CoNiTe2Se4 [P-42m] by ML-HSE06 → estimated VBM–CBM gap 0.0 eV